Within ML-DFT-r2SCAN, monoclinic Y2ThSi6Ge6O4 (P2_1/c, #14) (temp. 300 K) is found to have a four phonon percent of heat carrying phonons scattering of 7.